Estimated by a model fitted to DFT

{"formula": "4H-SiC", "sg": "P63mc", "case": "In on Si's site next to interstitial F", "xc": "ML-HSE06 hybrid DFT", "remark": "shallow levels aren't counted", "(0/-2) level relative to the valence band maximum [eV]": 1.39}
{"formula": "HfZrO4", "sg": "Pc, monoclinic", "case": "Sr_Zr-Zn_Zr associate, alloy in an ordered configuration", "xc": "surrogate HSE06 hybrid DFT", "complex binding energy (energy released on pairing) for Fermi level at the conduction band minimum [eV]": -0.48}
{"formula": "monoclinic HfO2", "sg": "P21/c, monoclinic", "case": "Al_Hf-Cu_i associate", "xc": "estimated HSE06 hybrid DFT", "complex binding energy (energy released on pairing) for Al_Hf^-1 + Cu_i^-1 → (Al_Hf-Cu_i)^-2 [eV]": 0.47}
{"formula": "θ-Al2O3", "case": "Co_i-F_i associate", "xc": "ML-HSE06 hybrid DFT", "complex binding energy (energy released on pairing) for Co_i^+1 + F_i^-1 → (Co_i-F_i)^0 [eV]": 0.89}
{"formula": "Si", "case": "Be_Si-Ge_Si associate", "xc": "ML-HSE06 hybrid DFT", "complex binding energy (energy released on pairing) for neutral defects [eV]": -0.01}